Machine-learning estimates, not calculations

We ran estimated r2SCAN+rVV10 on I-4 Cu2ZnSnSe4(001) on Fd-3m Ge(100) and found that its W_sep is 1.33 J/m2. When Cu₂SnTe₃ (101) grown on Na₂Se (111) is calculated with estimated r2SCAN+rVV10 (remark: this method failed a lab check: work of separation), the W_sep is 0.27 J/m2. When Ta₄AlC₃ (0001) grown on PrMg₂ (111) is calculated with estimated r2SCAN+rVV10, the W_sep is 2.94 J/m2. We ran estimated r2SCAN+rVV10 on I4/mcm Hf2Ge(101) on I41/amd ZrSiO4(110) (remark: this method failed a lab check: work of separation) and found that its W_sep is 1.34 J/m2. When R-3m Bi2Te2S(0001) on I4/mcm BaTe2(100) is calculated with estimated r2SCAN+rVV10, the W_sep is 0.37 J/m2. We ran estimated r2SCAN+rVV10 on HoHg (111) grown on BaF₂ (111) (remark: this method failed a lab check: work of separation) and found that its W_sep is 0.89 J/m2. We ran estimated r2SCAN+rVV10 on BaAg₅ (10-10) grown on TiRe (100) and found that its W_sep is 2.84 J/m2. When P4/nmm PaAs2(001) on I4/m Ti4O5(001) is calculated with estimated r2SCAN+rVV10, the W_sep is 1.44 J/m2. We ran estimated r2SCAN+rVV10 on Immm V3B4(112) on Fm-3m ThP(100) and found that its W_sep is 2.24 J/m2. We ran estimated r2SCAN+rVV10 on ZrAl₃ (001) grown on monoclinic Al₂O₃ (100) (remark: this method failed a lab check: work of separation) and found that its W_sep is 0.74 J/m2. We ran estimated r2SCAN+rVV10 on Pt (111) grown on RhF₃ (0001) (remark: this method failed a lab check: work of separation) and found that its W_sep is 1.9 J/m2. When RbLaSe₂ (10-14) grown on CuInTe₂ (110) is calculated with estimated r2SCAN+rVV10, the W_sep is 0.41 J/m2.